These calculated values have been blurred a little, so none is exact.

The approximate DFT (r2SCAN) formation energy of a vacancy for vacancy-assisted diffusion of substitutional Mo on Al sites in fcc aluminium is about 0.82 eV.
For the formation energy of a vacancy for vacancy-assisted diffusion of substitutional Pd on Cu sites in fcc copper, the approximate DFT (r2SCAN) value is 1.2 eV.
Modelling vacancy-assisted diffusion of substitutional Sn on Ir sites in fcc iridium with approximate DFT (r2SCAN), one finds that the formation energy of a vacancy is about 1.44 eV.
Estimated formation energy of a vacancy for vacancy-assisted diffusion of substitutional Mo on Au sites in fcc gold (approximate DFT (r2SCAN)): 0.06 eV.
Note on Ge migration by the vacancy mechanism in Ti (P63/mmc, hcp, on Ti's site, paired with a vacancy of Ti): formation energy of a vacancy with approximate DFT (r2SCAN) is about 2.81 eV.
The value we adopt for the approximate DFT (r2SCAN) formation energy of a vacancy of vacancy-assisted diffusion of substitutional vanadium on Ru sites in hcp ruthenium metal is 2.87 eV.
The approximate DFT (r2SCAN) functional places the formation energy of a vacancy for Mo migration by the vacancy mechanism in Ir (Fm-3m, fcc, on Ir's site, paired with a vacancy of Ir) at about 1.41 eV.
For the formation energy of a vacancy of vacancy-assisted diffusion of substitutional In on Ta sites in bcc tantalum metal, approximate DFT (r2SCAN) yields about 2.96 eV.
Modelling vacancy-assisted diffusion of substitutional Ru on Al sites in fcc aluminium with approximate DFT (r2SCAN), one finds that the formation energy of a vacancy is 0.63 eV.
